BaHfS5Sr2 (space group Cmc21) by ML-r2SCAN meta-GGA => energy separation between the two highest valence bands 0.083 eV
Cd3Na2O10Si3 (space group C2/c) by ML-r2SCAN meta-GGA => energy separation between the two highest valence bands 0.002 eV
Pb5Zr3Ti2O15 (space group Cm) by ML-r2SCAN meta-GGA => energy separation between the two highest valence bands 0.146 eV
Cd3Ga2S6 (space group R3) by ML-r²SCAN+rVV10 => energy separation between the two highest valence bands 0.090 eV